Neural-network predictions for materials that may not exist (not simulated directly).

ML-r²SCAN+rVV10 shifted to the HSE06 gap run on PaP2Se6 (P42/m, #84) finished: refractive index at 589 nm (along c) = 2.8
ML-r²SCAN+rVV10 shifted to the HSE06 gap run on CuCrF5 (Pnma, #62) finished: refractive index at 589 nm (along c) = 1.6
ML-r²SCAN shifted to the HSE06 gap run on Ba3PdHf2O9 (P-3m1) finished: refractive index at 589 nm (along c) = 2.3
ML-r²SCAN shifted to the HSE06 gap run on TaAsO4 (P-1) finished: refractive index at 589 nm (along c) = 2.1